ML estimates (not simulated directly).

* rhombohedral Ca$_{3}$P$_{2}$ in R-3c, (11-20) facet: ML-DFT (r2SCAN) direction-averaged surface stress (tensile positive) 0.32 N/m
* orthorhombic AlInN$_{2}$(110) [wurtzite (10-10)]/tetragonal Pb$_{2}$ZrTiO$_{6}$(110) [perovskite (100)] heterostructure: ML-r2SCAN+rVV10 with HSE06 band edges barrier height for electrons going from Pb$_{2}$ZrTiO$_{6}$ to AlInN$_{2}$ -0.47 eV
* orthorhombic BeAm$_{10}$P$_{9}$ in Cmce: ML-r2SCAN+rVV10 SOC-corrected formation energy -1.31 eV/atom
* Nd4BiTeSe2 in P2/m: ML-r2SCAN+rVV10 imaginary dielectric function ε$_{2}$ (interband only) at 0.75 eV 22.2
* orthorhombic Cr$_{2}$BiYS$_{8}$ in F222: ML-hybrid DFT (HSE06) optical index n 2.93
* Sr2LaV3Fe4Cu2 in P-62m: ML-DFT (r2SCAN) free-carrier plasma energy without interband screening 2.20 eV
* orthorhombic ordered BaSe$_{0.8}$S$_{0.2}$ in Immm: ML-r2SCAN+rVV10 m$_{e}$* (DOS) 1.02 m_0
* orthorhombic ZnAg$_{2}$I$_{4}$ in Pnma: ML-r2SCAN+rVV10 and r2SCAN maximum polar LO phonon wavenumber 190 cm⁻¹
* Ba2Ce2CoTe2O12 in R3: ML-DFT (r2SCAN) E$_{coh}$ 5.28 eV/atom
* amorphous Cu$_{0.73}$Mo$_{0.27}$: ML-DFT (r2SCAN) (remark: a learned potential made the glass) ⟨CN⟩ 12.4
* orthorhombic Cd$_{2}$Ni$_{2}$MgTb$_{2}$ in Cmmm: ML-DFT (r2SCAN) volume-normalised absorption cross-section of a small spherical particle in water over 400–700 nm 18.6 μm²/μm³
* hexagonal Ag$_{3}$Rh$_{2}$ in P6$_{3}$/mmc: ML-DFT (r2SCAN) wavelength of the reflectance dip 484 nm